Estimated by a model fitted to DFT

Within ML-estimated HSE06, substitutional Be on the Hf site directly beside the W-on-Hf substitution in monoclinic HfO2 (space group P21/c) (remark: shallow levels aren't counted) is found to have a (-2/-3) level measured from the valence band maximum of 5.31 eV.
Within surrogate HSE06, Be on Zr's site next to Ta on Zr's site in HfZrO4 (space group Pc) (an ordered alloy) (remark: shallow levels aren't counted) is found to have a thermodynamic charge transition level (-2/-3) from the valence band of 5.33 eV.
Within ML-estimated HSE06, the Sc_Al-Na_i pair in rhombohedral LaAlO3 is found to have a binding energy of the complex formed via Sc_Al(0) + Na_i(+1) → Sc_Al–Na_i(+1) of 0.09 eV.
A K interstitial beside a B_Si substitution in hafnon, HfSiO4 was studied in ML-HSE06, where its association energy for B_Si(-1) + K_i(-1) → B_Si–K_i(-2) equals -0.12 eV.